Properties predicted by machine learning for real and hypothetical materials (not simulated directly)

formula	space group	theory	bulk modulus K [GPa]
Zn5Bi6S	P3112, trigonal	ML-r2SCAN+rVV10	45.4
ScS2	P21/c, monoclinic	ML-r2SCAN+rVV10	91
Cr3Se4	P-3m1, trigonal	ML-r2SCAN+rVV10	66
Ca2TaBeNb3C2	I-42m	ML-DFT-r2SCAN	89
Zr8Ca6N7	P-3m1, trigonal	ML-DFT-PBEsol	73
Mg2GeTe2O2	R-3m, rhombohedral	ML-r2SCAN+rVV10	51.6
AuBe2Sc2	P4/mbm, tetragonal	ML-DFT-r2SCAN	102
Fr2NaCrF6	Fm-3m	ML-r2SCAN+U	43.2
VSiH	P-31m, trigonal	ML-DFT-r2SCAN	149
SrMgSc2Te5	P2/m	ML-r2SCAN+rVV10	41.3
Ta7Nb	R-3m, rhombohedral	ML-DFT-r2SCAN	199
ZrTi6Te2	P-62m, hexagonal	ML-DFT-r2SCAN	113
Ta2MoHg	I-4	ML-DFT-r2SCAN	186
AcSi2	I41/amd, tetragonal	ML-r2SCAN+rVV10	79
Ga2HfRuLa	P2/c, monoclinic	ML-DFT-r2SCAN	96
ScBS3	P21/c, monoclinic	ML-DFT-r2SCAN	58
CsSi2BO6	I-42d, tetragonal	ML-DFT-r2SCAN	86
V2BS2	P63/mmc, hexagonal	ML-DFT-r2SCAN	62
Zn3Au9Ba	P-1, triclinic	ML-DFT-r2SCAN	99
PtIr3	P4/mmm, tetragonal	ML-DFT-r2SCAN	348
HfAl39N40	Cm, monoclinic	ML-r2SCAN+rVV10	208
PdHfS2O10	P1, triclinic	ML-r2SCAN+rVV10	48.5
TaCrO4	P42/n, tetragonal	ML-r2SCAN+U	145
MnSiS4	P2/m, monoclinic	ML-DFT-r2SCAN	33.1